Estimates, from a fitted model

# ML-estimated E_g [eV]
Lu5Re2O12: 0.9
ZnS0.95W0.05O4: 5.9
Na0.75Ag0.25Y3V2S10: 1.2
LaMnO3.1Ga0.05: 1.3
LiSbP2Se6: 1.7
GdCl2.3F0.7: 5.9
AlP0.91Sb0.09: 2.1
Ba0.6Sr0.4O: 4.6
CsTmCdSe3: 2.5
LiY(NbO3)4: 3.8
KSn0.92Cd0.08As: 0.73
NbErO4: 5.0
Sr2As2Se3O2 (P21/c): 2.0
Ag2CuSnTe4: 0.27
CdSe0.16S0.84: 2.2
SbAsSe1.2S1.8: 1.6
Eu0.3Ba2.7Si2O8: 2.9
MnLiSb: 0.8
In0.72Ga0.28CuTe2: 1.1
WO2.28F0.72: 3.1
Sr0.75Zn0.25F2 (Fm-3m): 8.9
CaSe0.9S0.1: 3.9
RbCd4Al5S12: 3.3
CaScSi7N11: 4.7
KCu3GeS4 (P-43m): 2.2
KHGdTaO5: 4.7
NaLuSi2O6: 7.2
RbCdP: 1.0
Li2Cd3Te0.6Se3.4O12 (P-1): 4.4
NaZnClO5: 6.0
Ba2Gd0.1Y0.9Cu3O6.1: 1.2
Sr2Y4PtO10: 2.7